{"formula": "Hf14ZrWO32", "sg": "P1", "xc": "ML-hybrid DFT (HSE06)", "high-frequency dielectric constant ε∞": 4.49}
{"formula": "Ba5Zn2Si2O11", "sg": "Cmcm", "xc": "ML-DFT (r2SCAN)", "high-frequency dielectric constant ε∞": 3.43}
{"formula": "SnSe2O4", "sg": "C2/c", "xc": "ML-hybrid DFT (HSE06)", "high-frequency dielectric constant ε∞": 3.85}
{"formula": "Mg3HgS4", "sg": "P-43m", "xc": "ML-DFT (r2SCAN)", "high-frequency dielectric constant ε∞": 4.59}
{"formula": "La2O3", "sg": "C2/m", "xc": "ML-DFT (r2SCAN)", "high-frequency dielectric constant ε∞ (r2SCAN)": 4.40}
{"formula": "Lu2Hf2O7", "sg": "C2/m", "xc": "ML-hybrid DFT (HSE06)", "high-frequency dielectric constant ε∞": 3.23}
{"formula": "KNa3Ba2O4", "sg": "P-1", "xc": "ML-HSE06, on the structure from r²SCAN+U", "high-frequency dielectric constant ε∞": 3.18}
{"formula": "Na4IrO4", "sg": "I4/m", "xc": "ML-hybrid DFT (HSE06)", "high-frequency dielectric constant ε∞": 3.42}